## amorphous Mg0.81Ti0.13Si0.06O1.19
ML-r2SCAN meta-GGA results
remark: a learned potential made the glass
static dielectric constant: 11.6

## Ba6As2PN (120) surface (P21/c, No. 14)
ML-r2SCAN meta-GGA results
surface energy: 0.49 J/m²

## Au3Ti on amorphous Al2O3 with 4.5 O/nm² between them
ML-r2SCAN meta-GGA results
remark: a learned potential made the glass
unrelaxed work of separation: 2.87 J/m²

## I-43d Bi4Ge3O12(100) on Pm-3m SrZrO3(100)
ML-r²SCAN+rVV10 with HSE06 band edges results
valence offset (film less substrate): -0.44 eV

## amorphous Ga0.09Sb0.26Se0.65
an ML model of a learned potential results
density: 5.08 g/cm³

## double perovskite Sr2YBiO6
ML-r2SCAN meta-GGA results
electronic permittivity: 4.18

## NdS(100)/CaS(100)
ML-r²SCAN+rVV10 with HSE06 band edges results
remark: this method failed a lab check; 4f levels left out
electron barrier: 0.29 eV

## CaSiP2 (C2/c, No. 15), P on the Ca site (P(Ca))
ML-r²SCAN with HSE06 band edges results
remark: further charges may be stable
transition level above valence band (0/-1): 1.19 eV

## amorphous AlSiOxNy (Al:Si = 80:20, O:N = 57:43)
ML-r²SCAN+rVV10 results
remark: a learned potential made the glass
Young's modulus: 190 GPa

## CuAu(101)/corundum-structured Al2O3(0001)
ML-r²SCAN+rVV10 with HSE06 band edges results
electron barrier: 5.48 eV

## CaLa2MnZnN5 (Pnma, No. 62)
ML-r2SCAN meta-GGA results
mean linear thermal expansion at 300 K: 10.1 ppm/K

## Gd3Si5/AlN(10-10) stack
ML-r2SCAN meta-GGA results
interface energy: 1.55 J/m²